A fitted model's guesses (not first-principles results).

Task: estimate the ML-r2SCAN with HSE06 band edges result for Nd-site Mg (MgNd) in CsNd2Ag3Te5 (Cmcm) (in the growth that favours it most) (remark: further charges may be stable).
Answer: formation energy with Fermi level in mid gap 0.22 eV

Q: What does ML-r2SCAN with HSE06 band edges give for a vacancy on the B sublattice (VB) in AgB2PO6 (C2/c) (in the growth that favours it most) (remark: further charges may be stable)?
A: The formation energy with Fermi level in mid gap is 1.80 eV.

Q: What does an ML model of the study of a defect (r2SCAN, against HSE06's band edges) give for Mg on Al's site in InAlP2 (P-4m2) (remark: further charges may be stable)?
A: The defect's formation energy in mid-gap, under the growth that favours it is 0.27 eV.

Task: estimate the ML-r2SCAN with HSE06 band edges result for Al-site Mg (MgAl) in Al2O3 (aluminum oxide) (C2/m) (in the growth that favours it most) (remark: further charges may be stable).
Answer: formation energy with Fermi level in mid gap -0.10 eV

Q: What does ML-r2SCAN+rVV10 with HSE06 band edges give for Na on Sr's site in SrS (Fm-3m) (in the growth that favours it most) (remark: further charges may be stable)?
A: The formation energy with Fermi level in mid gap is -0.09 eV.

Q: What does ML-r2SCAN with HSE06 band edges give for interstitial H in Cu2MgSiSe3S (Cm) (in the growth that favours it most) (remark: further charges may be stable)?
A: The formation energy with Fermi level in mid gap is 1.80 eV.

Task: estimate the ML-r2SCAN+rVV10 with HSE06 band edges result for interstitial H in Ga2TeS4 (I4/m) (in the growth that favours it most) (remark: further charges may be stable).
Answer: formation energy with Fermi level in mid gap 1.58 eV

Task: estimate the ML-r2SCAN with HSE06 band edges result for interstitial Ca (Ca_i) in Ca5Ti3O11 (P-4m2) (in the growth that favours it most) (remark: further charges may be stable).
Answer: formation energy with Fermi level in mid gap -0.94 eV